Machine-learning estimates, not calculations

estimated HSE06 run on monoclinic HfO2, first-neighbour pair formed by the V_O defect and P at a site normally held by O (remark: shallow levels aren't counted) finished: transition level below conduction band (+7/+5) = 4.29 eV